{"compound": "AlRhTi", "space_group": "P2_13", "method": "ML-r2SCAN+rVV10", "interband imaginary permittivity ε″ at 1.25 eV": 36.9}
{"compound": "Ca2Ru4Sn3Ge", "space_group": "P-4m2", "method": "ML-DFT-r2SCAN", "interband imaginary permittivity ε″ at 1.25 eV": 27.8}
{"compound": "U3Sb2Te", "space_group": "P-3m1", "method": "ML-r2SCAN+rVV10", "interband imaginary permittivity ε″ at 1.25 eV": 12.6}
{"compound": "ThInNi2BRu3", "space_group": "Fm-3m", "method": "ML-DFT-r2SCAN", "interband imaginary permittivity ε″ at 1.25 eV": 28.9}
{"compound": "LaGaZr2", "space_group": "P2_13", "method": "ML-DFT-r2SCAN", "interband imaginary permittivity ε″ at 1.25 eV": 37.6}
{"compound": "Ba3Sr2Au4", "space_group": "C2/m", "method": "ML-DFT-r2SCAN", "interband imaginary permittivity ε″ at 1.25 eV": 23.7}
{"compound": "Y2Au2Sn3", "space_group": "Cmcm", "method": "ML-DFT-r2SCAN", "interband imaginary permittivity ε″ at 1.25 eV": 32.0}
{"compound": "Ba2Au7Cu", "space_group": "P-4m2", "method": "ML-DFT-r2SCAN", "interband imaginary permittivity ε″ at 1.25 eV": 21.3}
{"compound": "Ba2AuGa3Th4", "space_group": "P-4m2", "method": "ML-DFT-r2SCAN", "interband imaginary permittivity ε″ at 1.25 eV": 33.2}
{"compound": "WMoMn", "space_group": "Fddd", "method": "ML-DFT-r2SCAN", "interband imaginary permittivity ε″ at 1.25 eV": 47.9}
{"compound": "Y2MgNi4Sn3", "space_group": "P-4m2", "method": "ML-DFT-r2SCAN", "interband imaginary permittivity ε″ at 1.25 eV": 17.2}
{"compound": "Rb3Y2HfS6", "space_group": "C2/m", "method": "ML-r2SCAN+rVV10", "interband imaginary permittivity ε″ at 1.25 eV": 0.363}
{"compound": "MgPt2Si2", "space_group": "P21/m", "method": "ML-DFT-r2SCAN", "interband imaginary permittivity ε″ at 1.25 eV": 19.9}
{"compound": "Sc3Au2Si3", "space_group": "Cmcm", "method": "ML-DFT-r2SCAN", "interband imaginary permittivity ε″ at 1.25 eV": 22.5}
{"compound": "Sr2AlCdP3Au10", "space_group": "Cm", "method": "ML-DFT-r2SCAN", "interband imaginary permittivity ε″ at 1.25 eV": 22.2}
{"compound": "Ti3Si2MoWC2", "space_group": "P-4m2", "method": "ML-DFT-r2SCAN", "interband imaginary permittivity ε″ at 1.25 eV": 33.9}